Surrogate-model predictions

Task: estimate the ML-estimated HSE06 result for cadmium substituting for zinc next to substitutional tantalum on the zinc sublattice in wurtzite ZnO (remark: shallow levels aren't counted).
Answer: (+2/+1) level measured from the valence band maximum 2.2 eV

Task: estimate the ML-HSE06 result for the As_N-La_Ga pair in wurtzite GaN [P63mc] (remark: shallow levels aren't counted).
Answer: transition level for +2/+1 relative to the VBM 0.47 eV